Estimated by a model fitted to DFT

compound; functional; remark; work of separation [J/m²]
Pb(111)/PbWO4(101) (scheelite type); ML-predicted r2SCAN+rVV10; this method failed a lab check: a work of adhesion's change between two substrates; 0.39
I4/m Ba2CaWO6(001)/R-3m B(10-11) interface; ML-predicted r2SCAN+rVV10; -; 2.4
R-3m KErS2(10-14)/C2/m SrBi2O4(100) interface; ML-predicted r2SCAN+rVV10; -; 0.36
Fm-3m Ac(111) on Pmmn Ag3Sn(100); ML-predicted r2SCAN+rVV10; -; 1.93
Fm-3m TaC(100) on Fm-3m Na2S(111); ML-predicted r2SCAN+rVV10; this method failed a lab check: work of separation; 0.43
P6/mmm Li3N(10-10)/F-43m CuCl(110) interface; ML-predicted r2SCAN+rVV10; -; 0.45
R-3m B(01-12)/Pnma Sr2Si(100) interface; ML-predicted r2SCAN+rVV10; -; 2.26
Fm-3m SrF2(110) on Ibam SiS2(010); ML-predicted r2SCAN+rVV10; -; 0.22
Ima2 Ca2Al2O5(010) on P42/mmc PtS(101); ML-predicted r2SCAN+rVV10; -; 1.36
Fm-3m Ca(100)/Pnma ZrPtGe(100) interface; ML-predicted r2SCAN+rVV10; -; 2.74
Pm-3n V3Si(110) on Fm-3m NdTe(100); ML-predicted r2SCAN+rVV10; -; 2.4
Pnma PdGe(011)/Pnma PtSi(100) interface; ML-predicted r2SCAN+rVV10; -; 2.82